Rough figures, taken from calculations and perturbed at random

alpha-Al2O3 [R-3c], C on O's site by approximate HSE06 => (3+/2+) triple donor level above the valence band 2.23 eV